formula; theory; interface energy [J/m²]
ZrIr3 on SiGe(001); ML-DFT (r2SCAN); 0.09
ScRh on Ge(001); ML-DFT (r2SCAN); 0.59
Ti3Au on 4H-SiC(000-1); ML-DFT (r2SCAN); 1.23
ZrMo₂/InP(110) interface; ML-DFT (r2SCAN); -0.28
YRh₅/GaN(0001) interface; ML-DFT (r2SCAN); 0.43
HfSi2 on Cd2SeTe(001); ML-DFT (r2SCAN); -0.09
FeNi3 on GaAs(110); ML-DFT (r2SCAN); 1.52
CoGa/Ge(110) interface; ML-DFT (r2SCAN); 0.84
V5Si3 on β-Ga2O3(010); ML-DFT (r2SCAN); 1.79
CuSe₂/AlP(001) interface; ML-DFT (r2SCAN); 0.23
LaPt2 on InAs(001); ML-DFT (r2SCAN); 0.11
Ru₂P/GaN(0001) interface; ML-DFT (r2SCAN); 1.72
YCu₅/AlN(101̄0) interface; ML-DFT (r2SCAN); 1.44
ZrMo2 on β-Ga2O3(100); ML-DFT (r2SCAN); -2.50
Y₃Ge₅/ZnS(110) interface; ML-DFT (r2SCAN); -0.67
Pd₂B/diamond(110) interface; ML-DFT (r2SCAN); 4.25